Machine-learning estimates, not calculations

* HfZrO4 (space group Pc), Mg_Hf-Na_Hf complex, an ordered alloy: ML-estimated HSE06 (remark: shallow levels aren't counted) location of ε(-2/-3) above the valence band edge 1.59 eV